Machine-learning estimates, not calculations

According to estimated HSE06, N on the O site paired with P on the Ga site in β-Ga2O3 has a binding energy (attraction positive) for N_O(+4) + P_Ga(+2) → N_O–P_Ga(+6) of -1.81 eV.
According to ML-HSE06, In on Ge's site next to Na on Ge's site in Ge-I has a binding energy for In_Ge(-1) + Na_Ge(+1) + h⁺ → In_Ge–Na_Ge(+1) of 1.12 eV.
According to ML-HSE06, the first-neighbour pair formed by an interstitial Mn atom and a vacant Si site in silicon has a Fermi-level-dependent binding energy at the valence band's top of 1.87 eV.
According to ML-predicted HSE06, fluorine on the nitrogen site next to a Cu_i interstitial in wurtzite GaN has a binding energy of the -1 complex of 1.23 eV.